Approximate values from a learned model for possibly hypothetical materials (not simulated directly):

Compound, Space group, Case, Functional, Remark, Result
BiIF₂, P3̄m1, "Sn atom occupying a Bi lattice site (Sn_Bi), in the growth that favours it most", ML-r2SCAN+rVV10 with HSE06 band edges, further charges may be stable, E_form (E_F at midgap) 1.0 eV
Be4TeS3, I-42m, "Be on Te's site, in the growth that favours it most", ML-r2SCAN with HSE06 band edges, further charges may be stable, E_form (E_F at midgap) 3.5 eV
tantalum cobalt arsenide (Ta₄Co₅As₅), I4̄, "P atom occupying an As lattice site (P_As), in the growth that favours it most", ML-r2SCAN with HSE06 band edges, further charges may be stable, E_form (E_F at midgap) 0.4 eV
hafnium tin oxide (Hf₃SnO₈), P1̄, "interstitial Hf (Hfᵢ), in the growth that favours it most", ML-r2SCAN with HSE06 band edges, further charges may be stable, E_form (E_F at midgap) 3.6 eV
lanthanum magnesium antimonide (LaMg₃Sb₃), R3̄, Sr atom occupying a La lattice site (Sr_La), "an ML model of the study of a defect (r2SCAN+rVV10, against HSE06's band edges)", further charges may be stable, defect formation energy at mid-gap under the most favorable growth conditions 0.1 eV
Cd₂ZnTeSe₂, P3m1, "missing Cd atom (V_Cd), in the growth that favours it most", ML-r2SCAN+rVV10 with HSE06 band edges, further charges may be stable, E_form (E_F at midgap) 1.1 eV
L-Mg₂NF, -, "Al atom occupying a Mg lattice site (Al_Mg), in the growth that favours it most", ML-r2SCAN with HSE06 band edges, further charges may be stable, E_form (E_F at midgap) 0.5 eV
SrSiN₂, P2₁/c, Ge atom occupying a Si lattice site (Ge_Si), "an ML model of the study of a defect (r2SCAN, against HSE06's band edges, with one trapped carrier's self-interaction removed)", further charges may be stable, defect formation energy at mid-gap under the most favorable growth conditions 0.6 eV
magnesium cadmium sulfide (Mg₄CdS₅), I4̄m2, "Zn atom occupying a Cd lattice site (Zn_Cd), in the growth that favours it most", ML-r2SCAN with HSE06 band edges, further charges may be stable, E_form (E_F at midgap) 0.0 eV
barium silver sulfide (BaAg₂S₂), I4₁/amd, "antisite Ag on the Ba sublattice (Ag_Ba), in the growth that favours it most", ML-r2SCAN+rVV10 with HSE06 band edges, further charges may be stable, E_form (E_F at midgap) 0.6 eV
YPtAlO5, Pbam, "Tb on Y's site, in the growth that favours it most", ML-r2SCAN with HSE06 band edges, further charges may be stable, E_form (E_F at midgap) 0.0 eV
germanium carbide, P3m1, "interstitial C (Cᵢ), in the growth that favours it most", ML-r2SCAN with HSE06 band edges, further charges may be stable, E_form (E_F at midgap) 6.0 eV
Ca2SiO4, P4/mmm, "La on Ca's site, in the growth that favours it most", ML-r2SCAN with HSE06 band edges, further charges may be stable, E_form (E_F at midgap) 0.0 eV
CsTaB₂O₆, Pmn2₁, "Mg atom occupying a Ta lattice site (Mg_Ta), in the growth that favours it most", ML-r2SCAN with HSE06 band edges, further charges may be stable, E_form (E_F at midgap) 2.4 eV
mercury zinc bromide (HgZnBr₄), I4̄, O atom occupying a Br lattice site (O_Br), "an ML model of the study of a defect (r2SCAN+rVV10, against HSE06's band edges)", further charges may be stable, defect formation energy at mid-gap under the most favorable growth conditions 2.1 eV
gallium(III) phosphide, F4̄3m, "As atom occupying a P lattice site (As_P), in the growth that favours it most", ML-r2SCAN with HSE06 band edges, further charges may be stable, E_form (E_F at midgap) 0.1 eV